{"compound": "sodium scandium molybdenum oxide NaScMoO₅", "space_group": "P3m1", "method": "ML-r2SCAN+U", "spontaneous magnetization [T]": 0.01}
{"compound": "P6₃/mmc AlTi₄N₃(0001)/F4̄3m GaSb(100)", "method": "ML-r2SCAN+rVV10 with HSE06 band edges", "remark": "this method failed a lab check", "EF − Ev at the interface [eV]": 0.1}
{"compound": "Rb₄MgSi₂Se₆", "space_group": "C2", "method": "ML-r2SCAN shifted to the HSE06 gap", "photon energy at which the direct absorption coefficient reaches 10 μm⁻¹ [eV]": 4.1}
{"compound": "zinc gallium oxide Zn₈Ga₂O₁₁", "space_group": "P3̄m1", "method": "ML-DFT-r2SCAN", "density ρ [g/cm^3]": 6.2}
{"compound": "sodium gallium sulfide NaGaS₂", "space_group": "P6₃/mmc", "method": "ML-DFT-HSE06", "n": 2.2}
{"compound": "intermetallic Sr₂InZnSn₂", "space_group": "P6̄m2", "method": "ML-DFT-r2SCAN", "lowest plasmon energy ħω_pl [eV]": 11}
{"compound": "ordered GdMo₀.₂₅W₀.₇₅ClO₄", "space_group": "C2/m", "method": "ML-r2SCAN+U", "sound velocity vT (shear mode) [km s⁻¹]": 2.3}
{"compound": "AlZnInN4", "space_group": "Pmc21", "method": "ML-DFT-r2SCAN", "piezoelectric stress coefficient e33 maximized over crystal orientation [C m⁻²]": 0.9}